1. CdSn2As2 (C2/m): ML-r2SCAN+rVV10 formation energy per atom -0.06 eV/atom
2. tetragonal Y₅Pd₂Bi (I4/mcm): ML-r2SCAN, from the Fermi surface mean intraband plasma frequency 1.96 eV
3. GaSb–GaAs₀.₂₅Sb₀.₇₅ heterointerface, coherently strained to (001)-oriented InP: ML-HSE06+SOC (remark: this method failed a lab check) Ec(GaAs₀.₂₅Sb₀.₇₅) - Ec(GaSb) -0.24 eV
4. BaCa3Si2 (Pmc21), As on Si's site: ML-hybrid DFT (HSE06) (remark: further charges may be stable) trap level Et − Ev (0/+) 0.68 eV
5. orthorhombic sodium manganese(II) phosphate (NaMnPO₄) (Pnma): ML-r2SCAN+U effective hole mass 6.8 m₀
6. cubic Ni₃B₇O₁₃F (F4̄3c): ML-hybrid DFT (HSE06) high-frequency dielectric constant 3.12
7. monoclinic Rb₂ZrCl₈ (C2/m): ML-r2SCAN+rVV10 me* 4.7 m₀
8. monoclinic Cd₂HgTe₃Pb₂S₄ (Cc): ML-hybrid DFT (HSE06) high-frequency dielectric constant 9.1